Estimates, from a fitted model

For each compound: ML-estimated incompressibility [GPa]; ML-estimated thermal conductivity [W/(m K)]; ML-estimated heat of formation [eV/atom]; ML-estimated melting temperature T_m [kelvin]
ITm2: 41.9, 3.83, -0.9, 1689
In7Co3: 95, 11.8, -0.06, 963
GdPd2.7Al0.3B0.44: 143, 14.2, -0.8, 1544
MnSn3: 57, 10.4, -0.06, 796
Pb(BrO3)2: 25.7, 1.58, -0.26, 562
VAgTe3: 47.3, 0.65, -0.29, 984
Ag0.87Sn0.13: 94, 80, -0.03, 990
Na2NdW2O10: 70, 1.66, -2.5, 1295
Sr6Ni25O27: 133, 5.8, -1.5, 1820
Ba2Ga5Ge5: 55, 7.2, -0.39, 939
V3Ga0.98B0.02O9: 45.6, 2.92, -2.3, 1085
NaHoIr2O6: 171, 3.32, -1.8, 1586
Ba2Mo2C: 55, 2.19, -0.01, 1487
Ce2Hf2O7: 176, 2.95, -3.9, 2678
Sr0.005Mn0.045Fe0.95C0.97N0.03O3: 118, 4.03, -1.6, 1200
PbLaO2I: 41.7, 1.32, -2.3, 1494
IrPbO3: 182, 6.1, -1.0, 1492
Ca2In2S5: 51, 1.70, -1.5, 1385
ZrSb2S5: 32.2, 1.38, -0.8, 1075
LaPdSi2: 109, 21.9, -0.9, 1746
Sr2CaCd2Bi2O8: 76, 1.14, -2.0, 1402
Mo0.2Fe0.8Ir0.98: 267, 21.5, -0.18, 2028
GdPd3B0.176Si0.264: 144, 15.5, -0.8, 1615
Zr2InC0.8Si0.2: 124, 26.4, -0.80, 2118
C2/c AlSi: 83, 18.8, -0.02, 952
Pm-3n Ti3Fe: 129, 11.5, -0.14, 1476
MnB0.9Al0.1: 210, 20.2, -0.39, 1842
Tb6P5: 97, 7.7, -1.7, 2532
Pm-3m CoNb2Pb3O9: 120, 1.48, -2.0, 1549
Mg2NiWO6: 167, 3.87, -2.4, 1966
Ni2SnMoO6: 177, 5.4, -1.7, 1774
Yb3NbO7: 154, 1.59, -3.5, 2368